Rough figures, taken from calculations and perturbed at random

Crystal  Symmetry  Case  Method  Result
zinc telluride  #216  palladium hopping between interstitial positions, zinc-blende, charge state 0  approximate DFT-r2SCAN  migration barrier for 3D diffusion 0.62 eV
diamond cubic Si  Fd-3m  Au on Si's site next to S on Si's site  approximate DFT-HSE06  E(-/0) - E_VBM 1.31 eV